crystal & method & remark & estimated gap with tail states [eV] \\
\hline
amorphous 73.8SiO$_2$–19Al$_2$O$_3$–7.1SrO (mol%) & ML-r2SCAN meta-GGA & a learned potential made the glass & 4.60 \\